Surrogate-model predictions

bixbyite diindium trioxide, Mg–O complex (Mg(In)–Oᵢ) | estimated HSE06 | complex binding energy for Mg(In)[0] + Oᵢ[2+] → (Mg(In)–Oᵢ)[2+] (isolated defects minus complex) 1.16 eV